Estimated by a model fitted to DFT

| crystal | space group | case | functional | result |
|---|---|---|---|---|
| TiO2 | P42/mnm | As migration by the interstitial mechanism, rutile, charge +3 | estimated HSE06 | migration enthalpy 1.13 eV |
| germanium | - | Ru on Ge moving with a neighbouring V_Ge carrying total charge 0 | ML-predicted r2SCAN | diffusion barrier 1.51 eV |